Estimated by a model fitted to DFT

Q: What does ML-r2SCAN+rVV10 give for a film of In(101) on N-terminated Ta2N(0001) (remark: this method has passed no lab check, and failed one on pairs that react)?
A: The work of separation is 1.13 J/m².

Task: estimate the ML-r2SCAN+rVV10 result for trigonal Ti2O(10-10) grown on cubic MgPd(110).
Answer: work of separation 3.14 J/m²

Q: What does ML-r2SCAN+rVV10 give for body-centered cubic K(110) grown on trigonal MgAl2C2(0001) (remark: this method failed a lab check: work of separation)?
A: The work of separation is 0.3 J/m².

Q: What does ML-r2SCAN+rVV10 give for hexagonal NbB2(10-11) grown on cubic Ti2C(110)?
A: The work of separation is 4.15 J/m².

Task: estimate the ML-r2SCAN+rVV10 result for face-centered cubic Pb(100) grown on orthorhombic Al2TiO5(011) (remark: this method failed a lab check: work of separation).
Answer: work of separation 0.32 J/m²

Q: What does ML-r2SCAN+rVV10 give for hexagonal Ti2GaC(0001) grown on cubic antiperovskite Na3OCl(100) (remark: this method failed a lab check: work of separation)?
A: The work of separation is 2.78 J/m².

Task: estimate the ML-r2SCAN+rVV10 result for cubic RuAl(100) grown on cubic GaSb(110) (remark: this method failed a lab check: work of separation).
Answer: work of separation 3.7 J/m²

Task: estimate the ML-r2SCAN+rVV10 result for a film of CuPd(110) on Zr-terminated ZrB2(0001) (remark: this method has passed no lab check, and failed one on pairs that react).
Answer: work of separation 4.63 J/m²

Q: What does ML-r2SCAN+rVV10 give for hexagonal Mg(10-10) grown on tetragonal Mo5Si3(101)?
A: The work of separation is 2.47 J/m².

Task: estimate the ML-r2SCAN+rVV10 result for Fm-3m SrO(100) on R-3m NaInSe2(10-14).
Answer: work of separation 0.49 J/m²

Q: What does ML-r2SCAN+rVV10 give for orthorhombic Sr2Nb2O7(010) grown on rhombohedral KTbS2(10-14)?
A: The work of separation is 0.69 J/m².

Task: estimate the ML-r2SCAN+rVV10 result for I-42d CuGaSe2(110) on Pnma BaCeO3(001).
Answer: work of separation 0.68 J/m²

Q: What does ML-r2SCAN+rVV10 give for wurtz-stannite AgCd2GaS4(010) grown on rhombohedral Ba2NF(01-12)?
A: The work of separation is 0.65 J/m².

Task: estimate the ML-r2SCAN+rVV10 result for Fm-3m Ir(111) on R-3m B6O(0001) (remark: this method failed a lab check: work of separation).
Answer: work of separation 4.56 J/m²

Task: estimate the ML-r2SCAN+rVV10 result for P4/mmm TiAlN2(110) [rock salt (100)] on Fm-3m Pt(111).
Answer: work of separation 3.33 J/m²

Q: What does ML-r2SCAN+rVV10 give for tetragonal Pt3Ge(112) grown on tetragonal SnO2(100) (remark: this method failed a lab check: work of separation)?
A: The work of separation is 1.31 J/m².

Task: estimate the ML-r2SCAN+rVV10 result for tetragonal HgI2(001) grown on rhombohedral CaGa2As2(11-20).
Answer: work of separation 0.31 J/m²

Q: What does ML-r2SCAN+rVV10 give for hexagonal Ru7B3(0001) grown on t-ZrO2(101) (remark: this method failed a lab check: work of separation)?
A: The work of separation is 2.19 J/m².

Q: What does ML-r2SCAN+rVV10 give for wurtzite CuI(10-10) grown on hexagonal LaSeF(0001)?
A: The work of separation is 0.45 J/m².

Q: What does ML-r2SCAN+rVV10 give for orthorhombic Cu3Sn(100) grown on tetragonal MoSi2(110)?
A: The work of separation is 2.59 J/m².

Q: What does ML-r2SCAN+rVV10 give for Pm-3m CoAl(110) on P-3m1 MgBr2(0001) (remark: this method failed a lab check: work of separation)?
A: The work of separation is 0.16 J/m².

Q: What does ML-r2SCAN+rVV10 give for NaCl-type HoN(100) grown on monoclinic HfZrO4(001) [ferroelectric hafnia (100)]?
A: The work of separation is 1.84 J/m².

Task: estimate the ML-r2SCAN+rVV10 result for Fm-3m NaF(100) on Fm-3m LiH(100).
Answer: work of separation 0.32 J/m²

Task: estimate the ML-r2SCAN+rVV10 result for I4/mcm Ta2Si(112) on P4/mmm FeNi(101).
Answer: work of separation 4.37 J/m²